Estimated by a model fitted to DFT

| formula | case | functional | complex binding energy for (Au(Si)–Au(Si))′ from Au(Si)′ + Au(Si)^× (isolated defects minus complex) [eV] |
|---|---|---|---|
| Si-I | (Au(Si)–Au(Si)) defect complex | ML-HSE | 1.57 |